Rough figures, taken from calculations and perturbed at random.

At the approximate r²SCAN+rVV10 with HSE06 band edges level, the electron barrier for hexagonal CaP(101̄0) contacted by hexagonal YSi₂(101̄1) (remark: this method failed a lab check: a barrier's change between two metals on one substrate) is 0.7 eV.
At the approximate HSE06 level, the metastable transition level below conduction band (-2/-3) for B on N's site next to Si on B's site in h-BN (P63/mmc) (remark: B_N–Si_B(-3) may not be converged) is about 0.30 eV.
Note that the approximate HSE06 binding energy (positive if they attract) (between neutral defects) for the S-H pair (S_{O}–Hᵢ) in beta-Ga₂O₃ is 0.15 eV.
Estimated conduction offset (film less substrate) for 4H SiC(112̄0) covered by tetragonal AgTcO₄(001) (approximate r²SCAN+rVV10 with HSE06 band edges): -2.10 eV.
Turning to an interstitial F atom at the Si₀.₅Ge₀.₅-on-Ge(001) interface (0.78·10¹⁴ at./cm²) (remark: the alloy is an ordered stand-in), the approximate r2SCAN segregation energy (from the interior of Si0.5Ge0.5) amounts to about 0.0 eV.
With exchange and correlation described by approximate r2SCAN, the segregation energy (from the interior of GaP) for an interstitial Li atom at the GaP-on-Si(001) interface (1.69·10¹⁴ at./cm²) is about -0.3 eV.
For tetragonal PdS(101) covered by cubic BN(110), the approximate r²SCAN+rVV10 with HSE06 band edges conduction offset (film less substrate) is about 3.7 eV.
In the case of La on Hf's site next to Y on Hf's site in monoclinic HfO2 (P21/c), the binding energy (positive if they attract) (Fermi level at the conduction band's bottom) from approximate HSE06 is about -0.19 eV.
At the approximate r2SCAN level, the segregation energy at the deepest site for N solute in Ni at 650 K is about -1.08 eV.
